Rb2Ga3 (I4/mmm, #139) by ML-r²SCAN → hole mass 0.65 m_e
amorphous Sb68W32 oxide by an ML model of a learned potential → density 4.75 g/cm³